Q: What does ML-r2SCAN give for ZrAg on top of germanium(001)?
A: The interface energy is -0.78 J/m².

Q: What does ML-r²SCAN+rVV10 with HSE06 band edges give for rhodium on the gallium site in Ga2ZnGeP4 in I-4 (at the allowed chemical potentials that minimize its formation energy) (remark: further charges may be stable)?
A: The formation energy with Fermi level in mid gap is 2.20 eV.

Q: What does an ML model of a dielectric-dependent hybrid + spin-orbit coupling give for the junction between silver niobate and potassium tantalate, (001) orientation, at the in-plane lattice constant of PbHfO3 (remark: this method failed a lab check)?
A: The electron barrier from the first layer into the second is 0.60 eV.

Task: estimate the ML-r2SCAN result for a (31-2) slab of CoTm2Ge2 in C2/m.
Answer: work function 3.78 eV

Q: What does ML-r2SCAN give for Al2Sr3Ba2 in C2/m?
A: The plasma frequency is 1.71 eV.

Q: What does ML-r2SCAN give for InSc2Tl3Se6 in C2/m?
A: The electronic permittivity is 9.6.

Q: What does ML-HSE06 give for a vacancy on the cesium sublattice in Li2Cs3SiAs3 in C2/m (remark: further charges may be stable)?
A: The transition level above valence band (+1/0) is 0.04 eV.

Task: estimate the ML-r2SCAN result for InAl3Y9La3 in C2/m.
Answer: shear modulus 26.8 GPa

Task: estimate the ML-r2SCAN result for amorphous SiO2/HfO2 with an oxide layer of 75% Sn and 25% In (remark: a learned potential made the glass; this method failed a lab check; the HfO2 is largely crystalline).
Answer: threshold shift -0.043 V

Task: estimate the ML-r2SCAN result for Cr3SiAg3Ge2S12 in P2.
Answer: predicted band gap 1.20 eV

Task: estimate the ML-r²SCAN+rVV10 result for amorphous Lu-doped TiO2 (23 cation % Lu) (remark: a learned potential made the glass).
Answer: formation energy -3.44 eV/atom

Q: What does ML-r2SCAN give for Ca6ZnPbZr8O24 in R3?
A: The formation energy is -3.37 eV per atom.

Q: What does an ML model of a dielectric-dependent hybrid + spin-orbit coupling give for Ca0.5Pb0.5HfO3/BiScO3 on LaInO3(001) (remark: this method failed a lab check)?
A: The hole barrier from the first layer into the second is 0.22 eV.

Task: estimate the ML-r2SCAN result for PtCa2Ge3 in P6/mmm.
Answer: shear modulus 43.2 GPa

Task: estimate the ML-LDA result for Ta9In9BAu6C6 in P-3m1.
Answer: shear modulus 63 GPa

Q: What does ML-r²SCAN+rVV10 give for BiSbP2O8 in Pm?
A: The formation energy is -2.09 eV per atom.